Output of a DFT surrogate for materials that may not exist

At the ML-r2SCAN with hybrid band edges level, the a-Ni2Y2O5–GaN interface (remark: a learned potential made the glass; this method failed a lab check) shows a barrier height for electrons going from GaN to Ni2Y2O5 of 1.15 eV.
According to ML-DFT (r2SCAN), VRh on Si(111) has an interfacial energy per unit area (γ_int) of -0.83 J/m^2.
At the ML-r2SCAN+rVV10 level, Cd2BeTe3 in P21/c, #14 shows a hole eff. mass of 0.67 m₀.
According to ML-r2SCAN+rVV10, Mn2VBiO11 in P21 has a hole eff. mass of 8.6 m₀.